Compound  Space group  System  Theory  Four phonon percent of heat carrying phonons scattering
Ba₅Ru₂S₉Cl₂  P6₃/mmc  at 300 K  ML-r2SCAN meta-GGA  9
MgGeSeO₆  P312  at 300 K  ML-r2SCAN meta-GGA  3.6
LiSe₃O₈  C2/m  at 300 K  ML-r2SCAN+U  21
Y₂GaAsO₇  P2/c  at 300 K  ML-r2SCAN meta-GGA  5.4